Compound, Symmetry, Case, Method, Remark, Result
bcc niobium metal, -, dilute Si dopant, ML-r2SCAN, -, enthalpy of dissolution of the solute from its elemental form -1.10 eV
bilayer Pb2Fe2Se5, -, -, ML-r2SCAN+rVV10, this method failed a lab check, W_sep 0.335 J m⁻²
tetragonal Ba₂ZnTi₂O₇, P-42₁m, "Ga replacing Ti (Ga_Ti), in the growth that favours it most", ML-r2SCAN with HSE06 band edges, further charges may be stable, formation energy (EF = Eg/2) 0.23 eV
cubic BaB₆ (barium boride), Pm-3m, (211)-oriented surface, ML-r2SCAN+rVV10, -, E_surf 2.42 J m⁻²
monoclinic VRh₂Pt₄, C2/m, -, ML-r2SCAN, -, bulk elastic modulus 267 GPa
Ba(IO3)2·H2O, P-1, (010) surface, ML-r2SCAN, -, E_surf 0.27 J m⁻²
monoclinic Li₂LaBiSe₄, P2/m, -, ML-HSE06, -, predicted bandgap 2.10 eV
(201) orthorhombic VW₂Si₆ surface, C222, -, ML-r2SCAN, -, E_surf 2.09 J m⁻²
Ti₃Cu₄/GaN(000-1) interface, -, -, ML-r2SCAN with HSE06 band edges, this method failed a lab check, Schottky barrier to the conduction band 0.54 eV
amorphous As20Ga26S54, -, -, an ML model of a learned potential, -, ρ_mass 3.35 g/cm3
orthorhombic K₃TaTe₄, Pnma, -, ML-r2SCAN+rVV10, -, conduction-band effective mass 1.56 m₀
a-In₀.₇₁Se₀.₂₉, -, -, ML-r2SCAN, a learned potential made the glass, static dielectric constant 28.9